ML estimates for possibly hypothetical materials (not first-principles results):

## MgBe7Te8 [C2], (22-1) surface
ML-r2SCAN+rVV10 results
surface energy σ: 0.54 J m⁻²